Surrogate-model predictions

According to surrogate r2SCAN, interstitial iron (Fe_i) diffusion in Si [Fd-3m] (diamond-cubic, 2+ charge state) has a migration barrier of 0.71 eV. According to ML-estimated r2SCAN, V_Al-mediated Cu_Al diffusion in aluminum arsenide (AlAs) [F-43m] (zinc-blende, 5- charge state) has a migration barrier of 1.78 eV. According to surrogate r2SCAN, V_C-mediated Re_C diffusion in tantalum carbide (TaC) [Fm-3m] (rock-salt) has a migration barrier of 4.19 eV. According to ML-estimated r2SCAN, V_Ga-mediated Be_Ga diffusion in gallium phosphide (GaP) [F-43m] (zinc-blende, 4- charge state) has a migration barrier of 2.08 eV. At the estimated r2SCAN level, V_O-mediated Cl_O diffusion in yttrium aluminum oxide (Y3Al5O12) [Ia-3d] (garnet, 1+ charge state) shows a migration barrier of 3.53 eV. According to surrogate r2SCAN, vacancy-mediated vanadium diffusion on the silver sublattice in Ag [Fm-3m] (fcc) has a migration barrier of 0.56 eV. At the ML-predicted r2SCAN level, V_N-mediated Fe_N diffusion in tantalum nitride (TaN) [P-6m2] (WC-type) shows a migration barrier of 4.77 eV. At the ML-predicted r2SCAN level, interstitial platinum (Pt_i) diffusion in molybdenum sulfide (MoS2) [P6_3/mmc] (bulk 2H, 1+ charge state) shows a migration barrier of 0.9 eV.